| crystal | symmetry | functional | result |
|---|---|---|---|
| Na4YbB2O6 | No. 58 | ML-DFT-r2SCAN | sunlight absorbed by an opaque piece 85 % |
| Sc-Al-Rb-Bi compound Sc4AlRb2Bi | No. 187 | ML-DFT-r2SCAN | absorption of a small sphere in water (700 to 1350 nm) 7.2 μm²/μm³ |